Machine-learning estimates, not calculations

Crystal	Theory	Remark	W_sep [J m-2]
BiAlO3 (11-20) [R3c]/Rb2Se3 (010) [Cmc21]	estimated r2SCAN+rVV10	-	0.58
boron phosphide (110) [F-43m]/cadmium selenide (110) [F-43m]	estimated r2SCAN+rVV10	-	0.7
tungsten monoboride (001) [I41/amd]/zirconium diboride (10-11) [P6/mmm]	estimated r2SCAN+rVV10	-	4.2
Au(001) on HfSi2(101) (C49 structure)	estimated r2SCAN+rVV10	this method has passed no lab check, and failed one on pairs that react	2.59
P63/mmc AlTi4N3(0001) on Pnma LaYO3(110)	estimated r2SCAN+rVV10	this method failed a lab check: work of separation	2.38
Cr(110) on NiSi2(111) (fluorite structure)	estimated r2SCAN+rVV10	this method has passed no lab check, and failed one on pairs that react	3.53
aluminum (110) [Fm-3m]/tungsten disilicide (001) [I4/mmm]	estimated r2SCAN+rVV10	-	2.55
Fm-3m TbTe(100) on Fm-3m SnTe(110)	estimated r2SCAN+rVV10	this method failed a lab check: work of separation	0.79
molybdenum diboride (01−12)–strontium (001) interface	estimated r2SCAN+rVV10	this method has passed no lab check, and failed one on pairs that react	2.05
titanium trialuminide (001) [I4/mmm]/germanium dioxide (100) [P42/mnm]	estimated r2SCAN+rVV10	this method failed a lab check: work of separation	3.36
CaIn2P2 (10-10) [P63/mmc]/thallium bismuth sulfide (10-14) [R-3m]	estimated r2SCAN+rVV10	-	0.7
Pt2Te3 (0001) [R-3m]/zinc metasilicate (100) [C2/c]	estimated r2SCAN+rVV10	this method failed a lab check: work of separation	0.49
Ru5Si3 (010) [Pbam]/sodium nitrate (10-14) [R-3c]	estimated r2SCAN+rVV10	this method failed a lab check: work of separation	0.74
platinum silicide (210)–palladium (111) interface	estimated r2SCAN+rVV10	this method has passed no lab check, and failed one on pairs that react	3.49
LaZn (110) [Pm-3m]/Hf3AlN (021) [Cmcm]	estimated r2SCAN+rVV10	-	2.54
titanium digermanide (010) [Fddd]/lithium triborate (210) [Pna21]	estimated r2SCAN+rVV10	this method failed a lab check: work of separation	0.72